Task: estimate the ML-hybrid DFT (HSE06) result for an In atom occupying a S lattice site in Cu2SiSeS2 in Imm2, orthorhombic (remark: further charges may be stable).
Answer: trap level Et − Ev (0/−1) 0.9 eV

Q: What does ML-r2SCANh give for BaMg2Al2N4 in Cm?
A: The clamped-ion dielectric permittivity ε(∞) is 5.0.